# Learned estimates of DFT results for real and hypothetical materials

film of Cr2AlC(0001) on MgO(100), fit 2 by ML-r2SCAN+rVV10 with HSE06 band edges (remark: this method failed a lab check) -> electron barrier 2.72 eV
melt-quenched amorphous SiN:H (79 at.% Si, 8 at.% N and 13 at.% H, mass density 2.283 g cm⁻³) by ML-r²SCAN (remark: a learned potential made the glass) -> static dielectric constant 15.2
TlSbO2 (Cc), Tl and Sb on each other's sites, charge: 0 by ML-r²SCAN -> energy to exchange two nearby atoms 0.94 eV
In(101) on CaMoO4(001) (scheelite structure) by ML-r2SCAN+rVV10 (remark: this method failed a lab check) -> work of separation 0.36 J/m²
ZnSr2O3 (116) (I-4m2) by ML-r²SCAN -> ionization energy 3.74 eV
In0.75Ga0.25As0.625P0.375–InP0.875As0.125 heterointerface, pseudomorphic on GaSb(001) by ML-HSE06 + SOC (remark: this method failed a lab check) -> electron barrier from the first layer into the second 0.23 eV
Sb3Ta/HfSiO4 by ML-r²SCAN (remark: a learned potential made the glass) -> unrelaxed work of separation 0.16 J/m²
Al7InSe7 (100) (F-43m) by ML-r²SCAN -> surface energy 0.41 J/m2
NaLaMo2O8 (Pbcn) by ML-r2SCAN+rVV10 -> bulk modulus 57 GPa
ScMnCoB2 (P4/nmm) by ML-GGA-PBEsol -> estimated band gap 0.00 eV
Sc2FeO (Cmcm), O hopping between interstitial positions, path: the easiest by ML-r2SCAN on a learned potential's paths -> migration barrier 1.53 eV
Ni2RhS4 (C2/m) by ML-r²SCAN -> plasma frequency 2.53 eV
Mo3Ti/HfO2 by ML-r²SCAN (remark: a learned potential made the glass) -> unrelaxed work of separation 3.06 J/m²
melt-quenched amorphous Si–Al–Sc–O–N (30.1 at.% Si, 6.9 at.% Al, 1.5 at.% Sc, 38.7 at.% O and 22.7 at.% N) by an ML model of a learned potential -> density 2.71 g/cm³
Na2SrSi2O6 (P21) by ML-r²SCAN -> static dielectric constant 7.2
Sc4Pt (I4/m) by ML-r²SCAN -> plasma frequency 2.38 eV